Surrogate-model predictions

Within ML-predicted HSE06, C atom at an interstitial site with charge +2 in HfO2 (P21/c) (monoclinic) is found to have a hopping barrier for long-range diffusion of 1.43 eV.